Machine-learning estimates, not calculations

formula, theory, remark, work of separation [J/m²]
C2/m NbSb2(001) on P-3m1 La2O3(0001), surrogate r2SCAN+rVV10, this method failed a lab check: work of separation, 1.67
P63/mmc NiSb(10-10) on Pnma NiGe(101), surrogate r2SCAN+rVV10, -, 1.77
Pm-3m NdCd(111) on P-31m Ta2N(0001), surrogate r2SCAN+rVV10, -, 3.53
rock-salt CdO(100)/tetragonal AgTcO4(001) interface, surrogate r2SCAN+rVV10, -, 0.55
hcp Os(0001)/cubic InSb(110) interface, surrogate r2SCAN+rVV10, this method failed a lab check: work of separation, 1.96
monoclinic Ga2O3(100)/spinel ZnRh2O4(100) interface, surrogate r2SCAN+rVV10, -, 1.37
Td-TaIrTe4(001)/bct Pa(110) interface, surrogate r2SCAN+rVV10, -, 1.51
hexagonal WN(0001)/rhombohedral B(11-20) interface, surrogate r2SCAN+rVV10, this method failed a lab check: work of separation, 4.35
cubic ScSe(100)/perovskite KMgH3(110) interface, surrogate r2SCAN+rVV10, this method failed a lab check: work of separation, 0.96
Pd(001) in contact with YAlO3(010), surrogate r2SCAN+rVV10, this method failed a lab check: a work of adhesion's change between two substrates, 2.06